# Surrogate-model predictions for real and hypothetical materials (not simulated directly)

ML-r2SCAN gives PdSi on diamond(001) an interfacial energy γ of 3.9 J m-2.
ML-r2SCAN predicts that 4H-SiC(0001) contacted by YPt3 has an interfacial energy γ of 1.0 J m-2.
ML-r2SCAN gives CdTe(001) contacted by PtCoO2 an interfacial energy γ of -1.3 J m-2.
ML-r2SCAN predicts that GaN(10-10) contacted by Ca has an interfacial energy γ of -0.4 J m-2.